Machine-learning estimates, not calculations

Formula, Theory, Remark, Work of separation [J/m²]
Pnma Ru2Si(001) on P63/mmc PtSn(10-10), ML-r2SCAN+rVV10, -, 2.9
P6/mmm LaGa2(10-11) on I4/mmm La2BiO2(101), ML-r2SCAN+rVV10, -, 1.5
K(110)/rutile-type SiO2(100) stack, ML-r2SCAN+rVV10, this method failed a lab check: a work of adhesion's change between two substrates, 0.8
face-centered cubic Ni(100)/cubic ZrOS(100) interface, ML-r2SCAN+rVV10, this method failed a lab check: work of separation, 2.8
tetragonal Ba3In2O6(001)/cubic PbSe(100) interface, ML-r2SCAN+rVV10, -, 1.1
Fm-3m Co2MnSi(110) on P4/nmm NdOBr(001), ML-r2SCAN+rVV10, this method failed a lab check: work of separation, 0.3
cubic GaAs(100)/monoclinic Ga2Se3(010) interface, ML-r2SCAN+rVV10, -, 0.7
Re(0001) on B-ended VB2(0001) (aluminium diboride structure), ML-r2SCAN+rVV10, "this method has passed no lab check, and failed one on pairs that react", 4.9
cubic Si(110)/cubic PbTiO3(100) interface, ML-r2SCAN+rVV10, -, 1.7
hexagonal Ni3N(0001)/fcc Au(111) interface, ML-r2SCAN+rVV10, -, 3.3
trigonal HfSe2(0001)/tetragonal Zr3GeO8(001) interface, ML-r2SCAN+rVV10, -, 0.2
C2/m TaTe2(20-1) on P21/c Pd7Se2(100), ML-r2SCAN+rVV10, -, 1.2